Neural-network predictions for real and hypothetical materials (not first-principles results).

| compound | space group | method | magnetic moment [μB/atom] |
|---|---|---|---|
| strontium bismuth oxide (Sr4Bi2O) | P4/nmm, No. 129 | ML-SCAN | 0.000 |
| Tl2OBr4 | C2/c, No. 15 | ML-r2SCAN+rVV10 | 0.000 |